Surrogate-model predictions

{"compound": "GaN (gallium nitride)", "system": "O(i)-F(i)", "method": "ML-predicted HSE06", "remark": "shallow levels aren't counted", "E(0/-1) - E_VBM [eV]": 1.08}
{"compound": "monoclinic HfZrO4 (HZO)", "space_group": "Pc", "system": "O(i)-I(O), compositionally ordered alloy", "method": "ML-estimated HSE06", "remark": "shallow levels aren't counted", "E(+1/-1) - E_VBM [eV]": 2.16}
{"compound": "alpha-alumina", "space_group": "R-3c", "system": "H(i)-Cu(i)", "method": "surrogate HSE06", "remark": "shallow levels aren't counted", "E(+4/+3) - E_VBM [eV]": 0.38}
{"compound": "monoclinic HfO2", "space_group": "P21/c", "system": "S on O's site next to interstitial Fe", "method": "ML-estimated HSE06", "remark": "shallow levels aren't counted", "E(-1/-2) - E_VBM [eV]": 5.35}
{"compound": "4H-SiC", "space_group": "P63mc", "system": "Cd on Si's site next to interstitial F", "method": "surrogate HSE06", "remark": "shallow levels aren't counted", "E(-2/-3) - E_VBM [eV]": 2}
{"compound": "Si (silicon)", "system": "Be(i)-Zn(Si)", "method": "ML-predicted HSE06", "remark": "shallow levels aren't counted", "E(+1/0) - E_VBM [eV]": 0.06}
{"compound": "GaAs (gallium arsenide)", "system": "Cu(i)-Se(As)", "method": "estimated HSE06", "remark": "shallow levels aren't counted", "E(+2/0) - E_VBM [eV]": 0.91}
{"compound": "diamond (carbon)", "system": "N(C)-Bi(C)", "method": "ML-predicted HSE06", "remark": "shallow levels aren't counted", "E(+2/+1) - E_VBM [eV]": 1.7}